Neural-network predictions for possibly hypothetical materials (not simulated directly)

Within ML-r2SCAN + spin-orbit coupling, TiY2BaF8 (space group No. 10) is found to have a coefficient α of the linear-in-k spin splitting in the conduction band of 0.0000 eV Å.